Machine-learning estimates, not calculations

rhombohedral LaAlO3 (R-3c), Hf on La's site next to interstitial Cr | ML-HSE (remark: shallow levels aren't counted) | (4+/3+) CTL above the VBM 1.65 eV
diamond-cubic Ge, migration of the W interstitial, doubly positive | surrogate HSE | migration barrier 1.19 eV